A fitted model's guesses for possibly hypothetical materials (not calculations):

compound  theory  remark  hole barrier from the first layer into the second [eV]
Ba₀.₅Sr₀.₅Hf₀.₇₅Ti₀.₂₅O₃/LaGa₀.₂₅Sc₀.₇₅O₃ interface (substrate: KNbO₃(001))  an ML model of a dielectric-dependent hybrid+SOC  this method failed a lab check  -0.3
Y₀.₅Bi₀.₅ScO₃/Sr₀.₅Pb₀.₅TiO₃ interface (substrate: La₀.₅Y₀.₅ScO₃(001))  an ML model of a dielectric-dependent hybrid+SOC  this method failed a lab check  -0.1